Estimates, from a fitted model

For each compound: ML-estimated nanoindentation hardness [GPa]; ML-estimated point of fusion [K]
MoGe (P213) 8 1827
Fe2.15Ir5B1.8Si0.2 9 1687
Cr7Si 12 1938
Ti0.88W0.12C 32 3108
Mo2P3 10 1807
NiZn12 3.4 849
Hf4AlN3 4.1 2720
Al9.6Co20.4Cu7.52Fe22.48Ni40 2.4 1415
Fe0.1Co0.9 2.1 1671
Ce3Mg3In3Au2 3.2 1249
SmGaSi 4.7 1640
Pd1.31Rh0.69 0.8 1839
orthorhombic SrCeAgS3 (Pnma, #62) 2.2 1614
Ca3Al4Si12Fe12 10 1570
LiV0.75Nb0.25Se3 1.9 921
Nb2AsB0.51C0.49 8.0 2430
Au0.4Pd0.6Te2 1.6 941
Ir7B3 10 1805
Hf0.12Zr1.88Ni 6.1 1403
Li3Tl3PbBr5Cl3 0.39 640
Ca4Al23 2.9 1073
orthorhombic Nd0.3Dy0.7Pd (Cmcm, #63) 2.4 1543
Nd0.9Ce0.1Mn12 6.6 1512
Mg2S11 1.5 568